Surrogate-model predictions

We ran ML-predicted r2SCAN+rVV10 on the LaMg3(100) [Fm-3m]/GaN(11-20) [P63mc] interface (remark: this method failed a lab check: work of separation) and found that its work of interfacial separation is 2.58 J/m2.
When Pm-3m SmRh(111) on P63/mmc WS2(0001) is calculated with ML-predicted r2SCAN+rVV10 (remark: this method failed a lab check: work of separation), the work of interfacial separation is 1.3 J/m2.
When a Cr(110) coating on ZrSi(111) is calculated with ML-predicted r2SCAN+rVV10 (remark: this method has passed no lab check, and failed one on pairs that react), the work of separation (WoS) is 3.43 J/m2.
We ran ML-predicted r2SCAN+rVV10 on Fm-3m PtSn2(110) on Pnma Sb2Se3(100) (remark: this method failed a lab check: work of separation) and found that its work of interfacial separation is 0.45 J/m2.
We ran ML-predicted r2SCAN+rVV10 on C2/m TiO(201) on I41md NbP(101) and found that its work of interfacial separation is 2.81 J/m2.
We ran ML-predicted r2SCAN+rVV10 on P63/mmc PdTe(10-10) on C2/m Ga2O3(100) (remark: this method failed a lab check: work of separation) and found that its work of interfacial separation is 0.33 J/m2.
When I4/mcm Zr2Si(001) on P63/mmc AuSn(10-11) is calculated with ML-predicted r2SCAN+rVV10, the work of interfacial separation is 3.2 J/m2.
We ran ML-predicted r2SCAN+rVV10 on the ZnGa2O4(100) [Fd-3m]/Cu2CdSiTe4(001) [I-42m] interface and found that its work of interfacial separation is 0.93 J/m2.
We ran ML-predicted r2SCAN+rVV10 on the Ga(001) [Cmce]/Rb2HgO2(101) [I4/mmm] interface (remark: this method failed a lab check: work of separation) and found that its work of interfacial separation is 0.71 J/m2.
When Ga(010) on Al-ended Ti2AlN(0001) (211 MAX structure) is calculated with ML-predicted r2SCAN+rVV10 (remark: this method has passed no lab check, and failed one on pairs that react), the work of separation (WoS) is 1.96 J/m2.
We ran ML-predicted r2SCAN+rVV10 on an Ir(001) coating on N-terminated Ta2N(11−21) (remark: this method has passed no lab check, and failed one on pairs that react) and found that its work of separation (WoS) is 3.89 J/m2.
We ran ML-predicted r2SCAN+rVV10 on the Ru4Si3(001) [Pnma]/NdPO4(010) [P21/c] interface (remark: this method failed a lab check: work of separation) and found that its work of interfacial separation is 0.91 J/m2.
When P6/mmm LaGa2(0001) on I4/mmm Cs2HgO2(001) is calculated with ML-predicted r2SCAN+rVV10 (remark: this method failed a lab check: work of separation), the work of interfacial separation is 0.44 J/m2.
When the TiC(100) [Fm-3m]/Mo3Al2C(100) [P4132] interface is calculated with ML-predicted r2SCAN+rVV10, the work of interfacial separation is 3.44 J/m2.
We ran ML-predicted r2SCAN+rVV10 on Pm-3m LuPd(110) on P21/m MoTe2(001) and found that its work of interfacial separation is 1.46 J/m2.
We ran ML-predicted r2SCAN+rVV10 on P42/mnm IrO2(100) on P6/mmm NbB2(10-11) and found that its work of interfacial separation is 3.72 J/m2.